Estimates for ideal, clean interfaces

compound, method, remark, W_sep [J/m^2]
film of Zr (0001) on Al-terminated Ti3AlC2 (0001), surrogate r²SCAN+rVV10, "this method has passed no lab check, and failed one on pairs that react", 3.5
ScB2 (10-11) deposited on TiGa3 (001), surrogate r²SCAN+rVV10, -, 2.8
RuB2 (001) deposited on ScPt3 (100), surrogate r²SCAN+rVV10, -, 4.1
VB2 (10-12) deposited on Ag (111), surrogate r²SCAN+rVV10, -, 2.4
CsICl2 (10-11) deposited on La2O2Te (103), surrogate r²SCAN+rVV10, -, 1.1
Fm-3m Rb2S(110) on Ibam SiS2(010), surrogate r²SCAN+rVV10, -, 0.3
Im-3m Mo(110) on Pm-3m FeRh(111), surrogate r²SCAN+rVV10, -, 4.6
Fm-3m Pb(100) on Fm-3m NaI(100), surrogate r²SCAN+rVV10, this method failed a lab check: work of separation, 0.3